compound & method & remark & unrelaxed interfacial separation energy per unit area [J m-2] \\
\hline
Ti$_{3}$Ni on an amorphous HfO$_{2}$ substrate & ML-r2SCAN meta-GGA & a learned potential made the glass & 3.8 \\
crystalline NiW on an amorphous Al$_{2}$O$_{3}$ substrate, with 2 O/nm² at the interface & ML-r2SCAN meta-GGA & a learned potential made the glass & 2.3 \\